ML-r²SCAN+rVV10 shifted to the HSE06 gap predicts that C14H13AgBF4N5 [P-1] has a direct absorption edge (α = 1 μm⁻¹) of 3.20 eV.
ML-r²SCAN+rVV10 shifted to the HSE06 gap gives ZrGa18TeSe5 [I-4, tetragonal] a direct absorption edge (α = 1 μm⁻¹) of 0.93 eV.
ML-r²SCAN+rVV10 shifted to the HSE06 gap predicts that ZrHTeCl [R3m] has a direct absorption edge (α = 1 μm⁻¹) of 2.41 eV.
ML-r²SCAN+rVV10 shifted to the HSE06 gap predicts that SrHgSnS4 [I-43m, cubic] has a direct absorption edge (α = 1 μm⁻¹) of 2.91 eV.
ML-r²SCAN+rVV10 shifted to the HSE06 gap gives Mn7H4Nb2Te2Se [P21] a direct absorption edge (α = 1 μm⁻¹) of 1.60 eV.
ML-r²SCAN shifted to the HSE06 gap predicts that Al3GaB16As20 [P63mc, hexagonal] has a direct absorption edge (α = 1 μm⁻¹) of 2.59 eV.
ML-r²SCAN+U shifted to the HSE06 gap gives Co2Sc(PO4)3 [C2/c, monoclinic] a direct absorption edge (α = 1 μm⁻¹) of 2.63 eV.
ML-r²SCAN+rVV10 shifted to the HSE06 gap gives CsK4CuO2Se [P4/mmm, tetragonal] a direct absorption edge (α = 1 μm⁻¹) of 3.10 eV.
ML-r²SCAN shifted to the HSE06 gap predicts that Cs3ZrF7 [P4/mbm] has a direct absorption edge (α = 1 μm⁻¹) of 8.21 eV.
ML-r²SCAN+rVV10 shifted to the HSE06 gap predicts that Al2In2GeTe7 [Cc] has a direct absorption edge (α = 1 μm⁻¹) of 1.66 eV.
ML-r²SCAN+U shifted to the HSE06 gap predicts that NiMoSe2O8 [P312, trigonal] has a direct absorption edge (α = 1 μm⁻¹) of 3.07 eV.
ML-r²SCAN shifted to the HSE06 gap predicts that Al2HfO5 [Cmcm] has a direct absorption edge (α = 1 μm⁻¹) of 6.99 eV.
ML-r²SCAN+rVV10 shifted to the HSE06 gap gives Cs3Rb3Bi2Br12 [Cmcm] a direct absorption edge (α = 1 μm⁻¹) of 3.70 eV.
ML-r²SCAN shifted to the HSE06 gap+SOC predicts that CsRb2PaTe4 [P2/m, monoclinic] has a direct absorption edge (α = 1 μm⁻¹) of 1.52 eV.
ML-r²SCAN+rVV10 shifted to the HSE06 gap gives CdZnSnGeN4 [Pc, monoclinic] a direct absorption edge (α = 1 μm⁻¹) of 1.81 eV.
ML-r²SCAN shifted to the HSE06 gap predicts that Dy(HCO2)3 [R3m, rhombohedral] has a direct absorption edge (α = 1 μm⁻¹) of 6.21 eV.
ML-r²SCAN+rVV10 shifted to the HSE06 gap gives Rb2Ag3I5 [C2/m, monoclinic] a direct absorption edge (α = 1 μm⁻¹) of 3.31 eV.
ML-r²SCAN shifted to the HSE06 gap gives Ca3WO5F2 [Pnma, orthorhombic] a direct absorption edge (α = 1 μm⁻¹) of 5.43 eV.
ML-r²SCAN+rVV10 shifted to the HSE06 gap gives SrGeTe2 [C2/c, monoclinic] a direct absorption edge (α = 1 μm⁻¹) of 2.03 eV.
ML-r²SCAN+rVV10 shifted to the HSE06 gap gives ordered Cs0.5K1.5Te [P-4m2, tetragonal] a direct absorption edge (α = 1 μm⁻¹) of 3.12 eV.
ML-r²SCAN shifted to the HSE06 gap gives HfSnO4 [I-4m2, tetragonal] a direct absorption edge (α = 1 μm⁻¹) of 5.40 eV.
ML-r²SCAN+rVV10 shifted to the HSE06 gap predicts that Ta9Se2SCl3O18 [P1, triclinic] has a direct absorption edge (α = 1 μm⁻¹) of 2.71 eV.
ML-r²SCAN+U shifted to the HSE06 gap gives KV(SO4)2 [P-3, trigonal] a direct absorption edge (α = 1 μm⁻¹) of 3.50 eV.
ML-r²SCAN+U shifted to the HSE06 gap gives V2TiTaO6 [Immm, orthorhombic] a direct absorption edge (α = 1 μm⁻¹) of 1.95 eV.
ML-r²SCAN+U shifted to the HSE06 gap predicts that (NH4)2NaMnF6 [C2/m, monoclinic] has a direct absorption edge (α = 1 μm⁻¹) of 5.23 eV.
ML-r²SCAN+U shifted to the HSE06 gap gives Al2VBO6 [Cmcm, orthorhombic] a direct absorption edge (α = 1 μm⁻¹) of 3.70 eV.
ML-r²SCAN+rVV10 shifted to the HSE06 gap predicts that RbNaZnBr4 [P21/m, monoclinic] has a direct absorption edge (α = 1 μm⁻¹) of 4.96 eV.
ML-r²SCAN+rVV10 shifted to the HSE06 gap gives NaTlZrCl6 [P21/m, monoclinic] a direct absorption edge (α = 1 μm⁻¹) of 4.30 eV.
ML-r²SCAN shifted to the HSE06 gap predicts that BaAl2Se4 [I4/m, tetragonal] has a direct absorption edge (α = 1 μm⁻¹) of 4.13 eV.
ML-r²SCAN+rVV10 shifted to the HSE06 gap predicts that C16H10Te2 [P-1] has a direct absorption edge (α = 1 μm⁻¹) of 3.07 eV.
ML-r²SCAN+rVV10 shifted to the HSE06 gap gives BaGeTe2 [Pmc21, orthorhombic] a direct absorption edge (α = 1 μm⁻¹) of 1.24 eV.
ML-r²SCAN+rVV10 shifted to the HSE06 gap gives RbLiCeCl6 [P-31c, trigonal] a direct absorption edge (α = 1 μm⁻¹) of 3.34 eV.